Estimated by a model fitted to DFT

Calculations on the first-neighbour pair formed by the Ga-on-Si substitution and Sc on the Si sublattice in quartz (SiO2) (P3221) with ML-estimated HSE06 yield a binding energy (positive if they attract) (Ga_Si(-1) + Sc_Si(0) → Ga_Si–Sc_Si(-1)) of 0.66 eV.
Calculations on the +1 state of interstitial Ni atoms in Al2O3 (C2/m) (θ-phase) with ML-predicted r2SCAN yield a migration barrier of 0.17 eV.
Calculations on the H_i-N_i complex in anatase TiO2 with estimated HSE06 (remark: shallow levels aren't counted) yield a +3/+2 thermodynamic level (from VBM) of 1.99 eV.
With surrogate HSE06, we obtain for a complex of a Na atom occupying a Ga site and Si on the Sb site in GaSb-I a binding energy of the 0 complex of 0.4 eV.
Calculations on the Mg_Sn-Na_Sn complex in rutile SnO2 with ML-predicted HSE06 yield a binding energy (positive if they attract) (Fermi level at the valence band's top) of 1.42 eV.
Calculations on an interstitial C atom with Ag occupying one C site as its nearest neighbour in 4H-SiC with estimated HSE06 yield a binding energy in the neutral charge state of 3.33 eV.
Calculations on the P_Si-C_i pair in diamond cubic Si (Fd-3m) with ML-HSE06 (remark: shallow levels aren't counted) yield a ε(0/-1) − E_V of 0.89 eV.
With surrogate HSE06, we obtain for a single O interstitial as a nearest neighbour of the Hf vacancy in monoclinic HfO2 a binding energy (positive if they attract) (v_Hf(-2) + O_i(0) → v_Hf–O_i(-2)) of 2.07 eV.